Machine-learning estimates for possibly hypothetical materials:

crystal; method; remark; density (d) [g/cm^3]
Al0.58Hf0.29Si0.13O0.965N0.497 glass; ML-r2SCAN+rVV10; a learned potential made the glass; 5.43
Si0.72La0.28O0.54N0.88 glass; ML-r2SCAN+rVV10; a learned potential made the glass; 4.15
Si0.82Al0.12B0.06O0.588N0.882 glass; ML-r2SCAN+rVV10; a learned potential made the glass; 2.81
Mg0.62B0.2Y0.18O0.633N0.372 glass; ML-r2SCAN+rVV10; a learned potential made the glass; 3.34